Rough figures, taken from calculations and perturbed at random

monoclinic HfO2, first-neighbour pair formed by one N atom in an interstitial position and the Ta-on-Hf substitution by approximate HSE06 (remark: Ta_Hf–N_i can rearrange into a lower defect) → transition level above valence band (+3/+2) 1.9 eV